Fe3 O9 Rh2 Sn1 in P6₃/mmc, no. 194 was studied in ML-r²SCAN (remark: without LO-TO splitting), where its ω_max(Γ) equals 695 cm⁻¹. As2 In1 La1 O8 in I4̄, no. 82 was studied in ML-r²SCAN (remark: without LO-TO splitting), where its ω_max(Γ) equals 819 cm⁻¹. Within ML-r2SCAN+rVV10, Hg5 K16 Se4 Te4 in P2₁/c, no. 14 (remark: without LO-TO splitting) is found to have an ω_max(Γ) of 185 cm⁻¹. Within ML-r²SCAN, Ba1 Ga2 Ge2 O8 in P3̄, no. 147 (remark: without LO-TO splitting) is found to have an ω_max(Γ) of 957 cm⁻¹. Within ML-r²SCAN, Ag1 Cu2 Ta1 Te4 in P4̄2m, no. 111 (remark: without LO-TO splitting) is found to have an ω_max(Γ) of 225 cm⁻¹. Within ML-r²SCAN, lanthana in P3̄m1, no. 164 (remark: without LO-TO splitting) is found to have an ω_max(Γ) of 437 cm⁻¹. Cu1 O10 U3 in P1̄, no. 2 was studied in ML-PBE0 (remark: without LO-TO splitting), where its ω_max(Γ) equals 863 cm⁻¹. Ag1 Cs4 I3 in Cmmm, no. 65 was studied in ML-r2SCAN+rVV10 (remark: without LO-TO splitting), where its ω_max(Γ) equals 120 cm⁻¹. Be1 N1 Ti2 in Cmmm, no. 65 was studied in ML-r²SCAN (remark: without LO-TO splitting), where its ω_max(Γ) equals 760 cm⁻¹. Within ML-r²SCAN, Ca2 Ga4 Pt8 Th1 in R3̄, no. 148 (remark: without LO-TO splitting) is found to have an ω_max(Γ) of 251 cm⁻¹. BiC₂O₄·2H₂O in P2₁/c, no. 14 was studied in ML-r2SCAN+rVV10 (remark: without LO-TO splitting), where its ω_max(Γ) equals 3610 cm⁻¹. Co1 Ga2 Se4 in P4̄2m, no. 111 was studied in ML-r²SCAN (remark: without LO-TO splitting), where its ω_max(Γ) equals 267 cm⁻¹. Ag1 Ga2 Li1 O4 in P3̄m1, no. 164 was studied in ML-r2SCAN+rVV10 (remark: without LO-TO splitting), where its ω_max(Γ) equals 710 cm⁻¹. Ge2 N2 O1 in Cmc2₁, no. 36 was studied in ML-r²SCAN (remark: without LO-TO splitting), where its ω_max(Γ) equals 945 cm⁻¹. V5Si3 in I4/mcm was studied in ML-r²SCAN (remark: without LO-TO splitting), where its ω_max(Γ) equals 521 cm⁻¹. Within ML-r²SCAN, As1 Cu2 S4 in I4̄2m, no. 121 (remark: without LO-TO splitting) is found to have an ω_max(Γ) of 377 cm⁻¹.